- amorphous B54Si35Nb11: ML-r²SCAN (remark: a learned potential made the glass) energy of formation from the elements 0.13 eV atom⁻¹
- amorphous As17Se54Te15S14: ML-r²SCAN+rVV10 (remark: a learned potential made the glass) energy of formation from the elements 0.05 eV atom⁻¹